Approximate values from a learned model for materials that may not exist

With ML-r2SCAN+rVV10, we obtain for the AcI$_3$ bilayer (remark: this method failed a lab check) a work of separation W$_{sep}$ of 0.21 J/m². With ML-r2SCAN+rVV10, we obtain for 2L-BiBr$_3$ (SG 12) (remark: this method failed a lab check) a work of separation W$_{sep}$ of 0.18 J/m². With ML-r2SCAN+rVV10, we obtain for bilayer ZrTe (remark: this method failed a lab check) a work of separation W$_{sep}$ of 0.49 J/m². Calculations on bilayer Nb2CS2 with ML-r2SCAN+rVV10 (remark: this method failed a lab check) yield a work of separation W$_{sep}$ of 0.38 J/m². Calculations on bilayer Hg3In2S6 with ML-r2SCAN+rVV10 (remark: this method failed a lab check) yield a work of separation W$_{sep}$ of 0.44 J/m². With ML-r2SCAN+rVV10, we obtain for the GdGeI bilayer (remark: this method failed a lab check) a work of separation W$_{sep}$ of 0.26 J/m². Calculations on the TiVS$_4$ bilayer with ML-r2SCAN+rVV10 (remark: this method failed a lab check) yield a work of separation W$_{sep}$ of 0.34 J/m². Calculations on the VRhTe$_4$ bilayer with ML-r2SCAN+rVV10 (remark: this method failed a lab check) yield a work of separation W$_{sep}$ of 0.42 J/m². With ML-r2SCAN+rVV10, we obtain for the La$_2$GeI$_2$ bilayer (remark: this method failed a lab check) a work of separation W$_{sep}$ of 0.20 J/m². Calculations on bilayer ThS3 with ML-r2SCAN+rVV10 (remark: this method failed a lab check) yield a work of separation W$_{sep}$ of 0.28 J/m². With ML-r2SCAN+rVV10, we obtain for bilayer Sb2AsS2 (remark: this method failed a lab check) a work of separation W$_{sep}$ of 0.39 J/m². Calculations on the Ni$_2$AsTe$_2$ bilayer with ML-r2SCAN+rVV10 (remark: this method failed a lab check) yield a work of separation W$_{sep}$ of 0.38 J/m². Calculations on the GeF$_4$ bilayer with ML-r2SCAN+rVV10 (remark: this method failed a lab check) yield a work of separation W$_{sep}$ of 0.32 J/m². Calculations on the AgAlS$_2$Se$_6$ bilayer with ML-r2SCAN+rVV10 (remark: this method failed a lab check) yield a work of separation W$_{sep}$ of 0.28 J/m². With ML-r2SCAN+rVV10, we obtain for bilayer RuNiS4 (remark: this method failed a lab check) a work of separation W$_{sep}$ of 0.54 J/m². Calculations on the NaInBr$_4$O$_{12}$ bilayer with ML-r2SCAN+rVV10 (remark: this method failed a lab check) yield a work of separation W$_{sep}$ of 0.53 J/m². Calculations on bilayer Td-YS2 with ML-r2SCAN+rVV10 (remark: this method failed a lab check) yield a work of separation W$_{sep}$ of 0.36 J/m². Calculations on the Sb$_2$Se$_3$ bilayer with ML-r2SCAN+rVV10 (remark: this method failed a lab check) yield a work of separation W$_{sep}$ of 0.30 J/m². With ML-r2SCAN+rVV10, we obtain for the YSe bilayer (remark: this method failed a lab check) a work of separation W$_{sep}$ of 0.38 J/m². With ML-r2SCAN+rVV10, we obtain for the NbIS bilayer (remark: this method failed a lab check) a work of separation W$_{sep}$ of 0.29 J/m². Calculations on bilayer HfSeTe with ML-r2SCAN+rVV10 (remark: this method failed a lab check) yield a work of separation W$_{sep}$ of 0.29 J/m². Calculations on the TaSe$_2$S$_2$ bilayer with ML-r2SCAN+rVV10 (remark: this method failed a lab check) yield a work of separation W$_{sep}$ of 0.29 J/m². Calculations on bilayer NaNbCl6 with ML-r2SCAN+rVV10 (remark: this method failed a lab check) yield a work of separation W$_{sep}$ of 0.22 J/m². With ML-r2SCAN+rVV10, we obtain for the Cu$_2$Br(OH)$_3$ bilayer (remark: this method failed a lab check) a work of separation W$_{sep}$ of 0.67 J/m².